In place of calculations or measurements, all entries below give a machine-learned model's estimate of what the named method would yield. Some random noise has been added.

With the surrogate r2SCAN functional, the work of adhesion (energy per area to part the interface into relaxed surfaces, leaving the impurity where the energy is lower) for a layer of Mo(110) on a substrate of PtSi(111) (MnP structure) with C at 11.3 atoms per nm² sandwiched between them (remark: not checked against measurements) works out to about 0.9 J/m2.
The surrogate r2SCAN+rVV10 prediction for the work of separation (relaxed separated slabs minus the joined interface, per unit area, with the impurity on its preferred side) of the interface between Al3Sc(111) and rhombohedral oxyfluoride-type YOF(0001) containing an amount of Cl equivalent to 0.33 ML (remark: this method failed a lab check: a work of adhesion's change between two substrates) is 0.2 J/m2.
Result for a layer of Re(0001) on a substrate of rutile-type SnO2(101) with 12.9 N atoms per square nanometre sandwiched between them (remark: not checked against measurements), surrogate r2SCAN level, work of adhesion (energy per area to part the interface into relaxed surfaces, leaving the impurity where the energy is lower): about 0.5 J/m2.
Density functional theory with surrogate r2SCAN puts the relaxed interfacial work of separation for the interface between Ni(111) and wurtzite-type AlN(10-10) containing N at 0.12 monolayer coverage (remark: not checked against measurements) at 2.1 J/m².
Applied to an overlayer of Rh(111) on Hf-ended SrHfO3(101) (orthorhombic perovskite structure) with 3.0 B atoms per square nanometre at the buried interface (remark: this method failed a lab check: a work of adhesion's change between two substrates), surrogate r2SCAN+rVV10 gives the relaxed separation work as 2.23 J/m².
The table lists the surrogate r2SCAN+rVV10 separation energy per unit area (after relaxation, impurity kept on the side that minimizes the energy) for the Cu(001)/TiSi-ended Ti5Si3(10-11) (Mn5Si3 structure) boundary decorated with an amount of O equivalent to 1/4 ML (remark: this method has passed no lab check, and failed one on pairs that react) as 2.22 J/m2.
Entry for B-ended aluminium diboride-type MgB2(0001) coated with Mg(0001), with 5.3e14 Zr atoms per square centimetre at the boundary (remark: not checked against measurements): surrogate r2SCAN impurity-modified work of separation = 2.3 J/m².
For the relaxed work of separation of the TiN(001)-on-TaN(001) (rock salt structure) interface carrying S at 3.9 atoms per nm² (remark: this method has passed no lab check, and failed one on pairs that react), surrogate r2SCAN+rVV10 yields about 1.15 J/m2.
According to surrogate r2SCAN, the relaxed separation work for the Cu3Au(111)/Ni2Si(101) (Co2Si structure) interface after the addition of 12.7 B atoms per square nanometre (remark: not checked against measurements) equals 1.9 J/m².
The surrogate r2SCAN+rVV10 value of the work of separation (relaxed separated slabs minus the joined interface, per unit area, with the impurity on its preferred side) for Au(111) on C40-type TaSi2(11-21) with an amount of Ti equivalent to 3/4 ML trapped beneath the film (remark: this method has passed no lab check, and failed one on pairs that react) is about 4.3 J/m2.
If you need the work of separation after relaxation for a layer of Ru(0001) on a substrate of zircon-type YVO4(100) with N at 1/3 monolayer coverage sandwiched between them (remark: not checked against measurements), surrogate r2SCAN gives 0.5 J/m2.
Next is Pd(001) in contact with polar orthorhombic hafnia-type HfO2(210) across an interface containing 11.4 B atoms per square nanometre (remark: not checked against measurements), where surrogate r2SCAN puts the relaxed separation energy per unit area at about 1.17 J/m².
The surrogate r2SCAN+rVV10 number for the relaxed separation work of Nb(110) on Pb-ended PbTiO3(100) (tetragonal perovskite structure) with B at a dose of 1.1e15 cm^-2 where the two meet (remark: this method failed a lab check: a work of adhesion's change between two substrates) is 1.45 J/m2.
The predicted relaxed separation work for Zn(0001) in contact with C-ended WC(0001) (tungsten carbide structure) across an interface containing 3.9 atoms of S per square nanometre (remark: not checked against measurements), using surrogate r2SCAN, is 1.6 J/m2.
For Ag(001) deposited over 6.1 atoms/nm² of H on rutile-type SnO2(101) (remark: this method failed a lab check: a work of adhesion's change between two substrates), the relaxed film-substrate work of separation expected from surrogate r2SCAN+rVV10 is about 0.87 J/m2.
Modelling Au(111) bonded to Ni2Si(210) (Co2Si structure) with S at 1/3 monolayer coverage in between (remark: this method has passed no lab check, and failed one on pairs that react) with surrogate r2SCAN+rVV10, one finds that the relaxed film-substrate work of separation is 1.3 J/m².
